calcium zirconium oxide (Pbam, no. 55) | ML-HSE06 hybrid DFT | predicted band gap: 5.5 eV
C12H16OSi (P21) | ML-HSE06 hybrid DFT | predicted band gap: 4.5 eV
Mg5Si2N6 (P21212, no. 18) | ML-HSE06 hybrid DFT | predicted band gap: 3.7 eV
Cs3NbO3S (P21/m, no. 11) | ML-HSE06 hybrid DFT | predicted band gap: 4.7 eV
CsNa(NO3)2 (P-4m2, no. 115) | ML-GW (G0W0@r2SCAN) | predicted band gap: 7.9 eV
C6H18Cl3InO3S3 (P-1, no. 2) | ML-HSE06 hybrid DFT | predicted band gap: 5.6 eV
thallium monosulfide (Pnnm, no. 58) | an ML model of an optimally tuned hybrid with spin-orbit coupling | predicted band gap: 1.3 eV
Ag2GeSiSe4 (I-4, no. 82) | ML-GW (G0W0@HSE06) | predicted band gap: 1.9 eV